None of the values below was calculated or measured; each is a machine-learned estimate of what the named method would yield. Some random noise has been added.

For Al (111) on TaN (11-20) (ε-TaN structure) with 6.1e14 atoms/cm² of N between them (remark: this method has passed no lab check, and failed one on pairs that react), ML-predicted r2SCAN+rVV10 gives the relaxed adhesion energy (work per area to split the interface, minimized over which surface keeps the impurity) as 2.2 J m⁻².
For the relaxed work of adhesion for the interface between Al3Sc (111) and Ti-terminated TiB2 (0001) (aluminium diboride type) containing 9.7e14 Cl atoms per square centimetre (remark: this method has passed no lab check, and failed one on pairs that react), the ML-predicted r2SCAN+rVV10 value is 0.50 J m⁻².
In ML-predicted r2SCAN meta-GGA, the relaxed separation work (lower of the values for leaving the impurity on the film or on the substrate) associated with LaOBr (001) (matlockite type) coated with Ni (111), with an amount of Cl equivalent to 1/3 ML at the boundary (remark: not checked against measurements) is 0.0 J m⁻².
For Ag (111) in contact with MoB (112) (α-MoB type) across an interface containing 3/4 ML of C (remark: this method has passed no lab check, and failed one on pairs that react), ML-predicted r2SCAN+rVV10 gives the separation energy per unit area (after relaxation, impurity kept on the side that minimizes the energy) as about 1.2 J m⁻².
Our ML-predicted r2SCAN+rVV10 estimate of the work of separation (relaxed, with the impurity staying on whichever surface gives the lower energy) for Pt (001) deposited over a sheet density of 1.2e15 F atoms per cm² on RuO2 (101) (rutile type) (remark: this method has passed no lab check, and failed one on pairs that react) is about 2.3 J m⁻².
Our ML-predicted r2SCAN meta-GGA estimate of the relaxed work of separation (impurity left on the energetically preferred surface) for an overlayer of Ru (0001) on Zr-terminated CaZrO3 (010) (orthorhombic perovskite type) with 1.0e15 atoms/cm² of B at the buried interface (remark: not checked against measurements) is 2.5 J m⁻².
ML-predicted r2SCAN meta-GGA predicts the work of adhesion (energy per area to part the interface into relaxed surfaces, leaving the impurity where the energy is lower) for the TiN (001)/V2C (110) (ζ-Fe2N type) boundary decorated with a sheet density of 3.7e14 O atoms per cm² (remark: not checked against measurements) to be 1.3 J m⁻².
For the separation energy per unit area (after relaxation, impurity kept on the side that minimizes the energy) for the interface between Ga (010) and Al2O3 (01-12) (corundum structure) containing an amount of O equivalent to 1.71 ML (remark: not checked against measurements), the ML-predicted r2SCAN meta-GGA value is about 1.9 J m⁻².
The ML-predicted r2SCAN+rVV10 functional places the interfacial work of separation for Ga (010)/ZrO2 (110) (polar orthorhombic hafnia structure) with B impurities at 1.1e15 cm⁻² between film and substrate (remark: this method failed a lab check: a work of adhesion's change between two substrates) at 1.54 J m⁻².
For a system consisting of Rh (001)/SnO2 (110) (rutile type) with 7.0e14 H atoms per square centimetre between film and substrate (remark: not checked against measurements), the ML-predicted r2SCAN meta-GGA work of separation (relaxed, with the impurity staying on whichever surface gives the lower energy) is 0.7 J m⁻².
ML-predicted r2SCAN+rVV10 puts the work of adhesion (energy per area to part the interface into relaxed surfaces, leaving the impurity where the energy is lower) for PtCoO2 (11-20) (delafossite type) covered first with 3/4 ML of B and then with Pd (111) (remark: this method has passed no lab check, and failed one on pairs that react) at 2.9 J m⁻².
ML-predicted r2SCAN meta-GGA puts the interfacial work of separation for the NiAl (110)/N-terminated Ta2N (-12-11) (ε-Fe2N type) stack with S at a dose of 8.8e14 cm^-2 between the layers (remark: not checked against measurements) at about 1.3 J m⁻².
Q: What is the ML-predicted r2SCAN+rVV10 relaxed film-substrate work of separation for OsO2 (110) (rutile type) covered first with F at a coverage of 2/3 ML and then with Au (111) (remark: this method has passed no lab check, and failed one on pairs that react)? A: 1.6 J m⁻².
Checked the ML-predicted r2SCAN meta-GGA relaxed separation energy per unit area for a layer of Os (0001) on a substrate of TiSi2 (010) (C54 structure) with 2/3 ML of N sandwiched between them (remark: not checked against measurements) and got 1.8 J m⁻².
ML-predicted r2SCAN meta-GGA relaxed adhesion energy (work per area to split the interface, minimized over which surface keeps the impurity) for Cr (110) in contact with ZrO2 (111) (baddeleyite structure) across an interface containing O at 12.1 atoms per nm² (remark: not checked against measurements): about 0.9 J m⁻².
